Values estimated by a neural network for real and hypothetical materials (not calculations).

We ran ML-r2SCAN meta-GGA on Al3Hf11B13 (R-3m) and found that its heat of formation is -0.85 eV/atom.
When Ca₂Ag₄CuAl₃ (#115) is calculated with ML-r2SCAN meta-GGA, the heat of formation is -0.19 eV/atom.
When BiNiO₂F (#9) is calculated with ML-r2SCAN+rVV10, the heat of formation is -1.61 eV/atom.
We ran ML-r2SCAN meta-GGA on Sc₅Ni₄Ge₄Si₂ (#71) and found that its heat of formation is -0.86 eV/atom.
We ran ML-r2SCAN+rVV10 on CaLa₂InBr₃ (#123) and found that its heat of formation is -1.57 eV/atom.
We ran ML-HSE06+D3 on (C₂N₂)(Br₂) (#166) and found that its heat of formation is 0.23 eV/atom.
We ran ML-r2SCAN meta-GGA on Ca2NiIrPd4 (Amm2) and found that its heat of formation is -0.36 eV/atom.
We ran ML-r2SCAN meta-GGA on SmIrPt₆ (#225) and found that its heat of formation is -0.43 eV/atom.